Estimates only: a machine-learned model predicted what each named method would give, and no value below is a calculation or measurement. Some random noise has been added.

Applied to Nb occupying one Ge site and a single Au atom replacing Si in adjacent positions in the SiGe, ordered as zinc blende (the real alloy is random) lattice, ML-HSE06 gives the binding energy (energy released when two neutral defects form a neutral pair) as 1.7 eV.
We consider a single Te atom replacing S and the Se_S substitutional defect in adjacent positions in the monolayer MoS2 lattice, for which the ML-HSE06 pair binding energy (neutral charge states, negative if unbound) is 0.37 eV.
We report the ML-HSE06 binding energy for P on the O sublattice paired with an interstitial Cr atom at nearest-neighbour distance in β-Ga2O3 (remark: all defects neutral) as 2.47 eV.
The predicted neutral-interstitial binding energy for Na at an interstitial site added to a vacancy decorated with three Zn on adjacent substitutional sites in silicon, using ML-HSE06, is about 2.7 eV.
If you need the binding energy (energy released when two neutral defects form a neutral pair) for interstitial vanadium next to one Cu atom in place of a host Ga atom in GaP (F-43m), ML-HSE06 gives 2.96 eV.
What does ML-HSE06 give for the binding energy (neutral pair relative to its separate neutral parts, positive if bound) of Hf at an interstitial site directly beside Bi on the Si sublattice in SiGe, ordered as zinc blende (the real alloy is random)? 0.1 eV.
Result for one Cl atom in an interstitial position at the interface that SiGe(001) forms with YSn3 (remark: an idealized interface), ML-r2SCAN level, segregation energy (final minus initial energy as the dopant leaves the semiconductor interior for the best interface site): about -4.8 eV.
Based on ML-HSE06, the total cluster binding energy for a vacancy decorated with one Be and two P on adjacent substitutional sites in germanium (remark: all defects neutral) is estimated at 3.3 eV.
The relaxed separation energy per unit area that ML-r2SCAN+rVV10 assigns to a film of Sb(0001) on Nb-ended aluminium diboride-type NbB2(0001) with 5.5 atoms/nm² of H at the interface (remark: this method has passed no lab check, and failed one on pairs that react) is 1.35 J/m2.
The predicted relaxed separation work (lower of the values for leaving the impurity on the film or on the substrate) for antifluorite-type Li2O(110) covered first with H at a dose of 7.9e14 cm^-2 and then with NiAl(110) (remark: not checked against measurements), using ML-r2SCAN, is about 0.6 J/m2.
Turning to an interstitial H atom at the Ge(110) face beneath a layer of Ni2Si (remark: an idealized interface), the ML-r2SCAN interfacial segregation energy amounts to about -0.87 eV.
The short answer is that the ML-HSE06 binding energy (drop in energy from two distant neutral defects to one neutral pair) for the Ge-on-Al substitution immediately neighbouring substitutional N on the As site in AlAs is about 0.2 eV.
The ML-HSE06 functional places the association energy (energy released on pairing, with all species neutral) for a single P atom replacing Si and the Li-on-Si substitution side by side in Si (Fd-3m) at 2.5 eV.
The ML-r2SCAN+rVV10 result for the work of separation (relaxed, with the impurity staying on whichever surface gives the lower energy) of Sr(111) deposited over C at a dose of 9.3e14 cm^-2 on anti-CdI2-type Ta2C(01-11) (remark: this method has passed no lab check, and failed one on pairs that react) is 2.18 J/m2.
For a system consisting of AgMg(110) deposited over 8.6e14 atoms/cm² of P on MoB2(10-14) (rhombohedral MoB2 structure) (remark: this method has passed no lab check, and failed one on pairs that react), the ML-r2SCAN+rVV10 film-substrate work of separation (including relaxation, with the impurity remaining on the surface where it is more stable) is about 1.59 J/m2.
